SbSi15F64 [P-43m], S on F's site | ML-r²SCAN with HSE06 band edges (remark: further charges may be stable) | transition level above valence band (0/-1) 2.83 eV
C2/m BaBiO₃(010) on a P6̄m2 WC(101̄1) substrate, fit 2 | ML-r²SCAN+rVV10 (remark: this method failed a lab check) | work of separation 3.71 J/m²
monolayer MoSSe (S side down) on ZrSiSe | ML-r²SCAN+rVV10 with HSE06 band edges (remark: this method failed a lab check) | electron barrier 0.64 eV
Mo₂W₄Y₅O₂₆ [P1] | ML-PBEsol+U (remark: without LO-TO splitting) | top optical phonon 1009 cm⁻¹
KSc(SO4)2 [C2/m] | ML-r²SCAN+rVV10 and HSE06 | static permittivity 7.1
Ti₃Pt₅/α-Ga₂O₃(0001) metal-semiconductor junction | ML-r²SCAN with HSE06 band edges (remark: this method failed a lab check) | electron barrier 0.45 eV
Cu(111) on NaF(110) (rock salt structure) | ML-r²SCAN+rVV10 with HSE06 band edges | electron barrier 3.72 eV
KCuGePd [P63/mmc], K and Pd on each other's sites, charge: 0 | ML-r²SCAN | energy to exchange two nearby atoms 2.85 eV